Estimates from a network trained on simulations for materials that may not exist (not simulated directly).

## Pd3NiSb in C2/m
ML-r2SCAN results
plasma frequency: 3.89 eV

## Ru2Re2GaBe2Tm in C2/m
ML-r2SCAN results
plasma frequency: 3.26 eV

## SnNi3Pt4La2 in P-4m2
ML-r2SCAN results
plasma frequency: 2.99 eV

## WTa3S8 in Imm2
ML-r²SCAN+rVV10 results
plasma frequency: 1.77 eV

## PdCo3B2 in Pma2
ML-r2SCAN results
plasma frequency: 2.96 eV

## Y3NiPd in P21/m
ML-r2SCAN results
plasma frequency: 2.26 eV

## Ir6Ni2Co in Pmm2
ML-r2SCAN results
plasma frequency: 4.14 eV

## Pt3SrSi2 in P6/mmm
ML-r2SCAN results
plasma frequency: 5.77 eV

## Al2Ba3Ge3 in P-62m
ML-r2SCAN results
plasma frequency: 1.65 eV

## Os8V in I4/mmm
ML-r2SCAN results
plasma frequency: 6.18 eV

## IrAlCoO6 in P-31c
ML-r²SCAN+U results
plasma frequency: 0.95 eV

## Au4Zn10Sc3Y3 in Immm
ML-r2SCAN results
plasma frequency: 3.29 eV

## VY8Sb2 in Immm
ML-r2SCAN results
plasma frequency: 1.66 eV

## EuOs2As2 in I4/mmm
ML-r2SCAN results
plasma frequency: 3.47 eV

## BaZnPt3 in I-4m2
ML-r2SCAN results
plasma frequency: 3.02 eV

## Sn3AuIn in Cmmm
ML-r2SCAN results
plasma frequency: 5.75 eV

## Sm in R-3m
ML-r2SCAN results
plasma frequency: 3.48 eV

## Zn5AuBa6 in Cmmm
ML-r2SCAN results
plasma frequency: 3.77 eV

## Ga7NiSr2 in P4/nmm
ML-r2SCAN results
plasma frequency: 4.87 eV

## ordered CaMg0.5Zn1.5Cu2 in P-4m2
ML-r2SCAN results
plasma frequency: 5.94 eV

## YTiCu4Si4 in P3m1
ML-r2SCAN results
plasma frequency: 3.35 eV

## PdCuSe3 in P21/m
ML-r2SCAN results
plasma frequency: 2.62 eV

## Au5AgAl4 in P4/mmm
ML-r2SCAN results
plasma frequency: 7.08 eV

## NbGe6 in P6/mmm
ML-r2SCAN results
plasma frequency: 5.16 eV

## IrTiTaZr in F-43m
ML-r2SCAN results
plasma frequency: 4.41 eV

## Bi3Y4 in P42/mnm
ML-r²SCAN+rVV10, from the Fermi surface results
directionally averaged Drude plasma energy: 1.68 eV

## Y3SmCe3S8 in Cm
ML-r2SCAN results
plasma frequency: 3.06 eV

## RuLa2SeC in P4/mmm
ML-r2SCAN results
plasma frequency: 4.21 eV

## FeGeO in Amm2
ML-r2SCAN results
plasma frequency: 4.28 eV

## Co6NiSc in P4/mmm
ML-r2SCAN results
plasma frequency: 4.25 eV

## ThCd3 in P63/mmc
ML-r2SCAN results
plasma frequency: 3.79 eV

## RuRhGaSi in F-43m
ML-r2SCAN results
plasma frequency: 4.55 eV